# Predictions of a model fitted to DFT (not first-principles results)

Formula; Functional; Remark; Conduction band discontinuity ΔEc (positive if higher in the second layer) [eV]
β-Al0.75In0.25GaO3/β-Al0.5In0.25Ga1.25O3 heterostructure on a (010) β-Al0.25Ga1.75O3 substrate; an ML model of a dielectric-dependent hybrid+SOC; this method failed a lab check; -0.30
β-Al0.75In0.5Ga0.75O3/β-AlGaO3 heterostructure on a (−201) β-Ga2O3 substrate; an ML model of a dielectric-dependent hybrid+SOC; this method failed a lab check; 0.63
YScO3/KTa0.25Sb0.75O3 heterostructure on a (001) Y0.5Bi0.5ScO3 substrate; an ML model of a dielectric-dependent hybrid+SOC; this method failed a lab check; -4.04
Ba0.5Pb0.5TiO3/K0.5Na0.5NbO3 heterostructure on a (001) SrHfO3 substrate; an ML model of a dielectric-dependent hybrid+SOC; this method failed a lab check; -0.27